| formula | space group | system | theory | E_vac − EF [eV] |
|---|---|---|---|---|
| Ir6S | #166 | (0001) facet | ML-DFT (r2SCAN) | 5.49 |